Machine-learning estimates for materials that may not exist (not simulated directly):

GaAl3(BO3)4 (space group R32, No. 155), V_Al defect, Δμ at the growth limit of lowest defect ΔH_f
functional: ML-r²SCAN with HSE06 band edges
remark: further charges may be stable
formation energy with Fermi level in mid gap: 3.17 eV